Learned estimates of DFT results for real and hypothetical materials

Formula	Symmetry	Functional	Shear modulus of elasticity [GPa]
ZnMn7CaRb4O12	C2/c, no. 15	ML-r2SCAN+U	30.7